Predictions of a model fitted to DFT for materials that may not exist (not first-principles results):

We ran ML-DFT-HSE06 on Bi2Fe2O5 in Cc and found that its optical permittivity ε_opt is 6.06.
We ran ML-DFT-r2SCAN on Ca₆HoGe₄Te₉F₁₃ in P3̄m1, No. 164 and found that its optical permittivity ε_opt is 6.11.